Estimates from a network trained on simulations for materials that may not exist.

- LuSiBO5 (space group P2_1/c): ML-r²SCAN infrared intensity sum 7144 km/mol
- Sc2(TeO3)2(TeO4) (space group C2/c): ML-r²SCAN infrared intensity sum 15422 km/mol
- Na3TlFe2As6O21 (space group P2_1): ML-r2SCAN+U and HSE06 infrared intensity sum 19616 km/mol
- strontium orthoborate (space group R-3c): ML-r²SCAN infrared intensity sum 7370 km/mol
- Y2ClFeO6 (space group P2_1/c): ML-r2SCAN+U and HSE06 infrared intensity sum 9368 km/mol
- Ca6Al3B4Ir3S15 (space group Pmn21): ML-r²SCAN infrared intensity sum 12637 km/mol
- Mg2NPO7 (space group Cm): ML-r²SCAN infrared intensity sum 7613 km/mol
- BaSn6O13 (space group P-1): ML-r²SCAN infrared intensity sum 14056 km/mol
- Ag2MgSnTeSe3 (space group Cm): ML-r²SCAN infrared intensity sum 1289 km/mol
- CoAl4Sb2O12 (space group I4/m): ML-r²SCAN infrared intensity sum 14011 km/mol
- Sr4GaRuO8 (space group Cmmm): ML-r²SCAN infrared intensity sum 13523 km/mol
- Na2MnBr6 (space group P4/mnc): ML-r2SCAN+rVV10 and r2SCAN infrared intensity sum 1266 km/mol
- LiMo2O6 (space group R3): ML-r2SCAN+U and HSE06 infrared intensity sum 15538 km/mol
- Mg11Ag3As5Se9 (space group P4_2/nbc): ML-r²SCAN infrared intensity sum 7308 km/mol
- LaMn2O5 (space group Pbam): ML-r2SCAN+U and HSE06 infrared intensity sum 7462 km/mol
- In2HfBr6 (space group P4/mnc): ML-r2SCAN+rVV10 and r2SCAN infrared intensity sum 1292 km/mol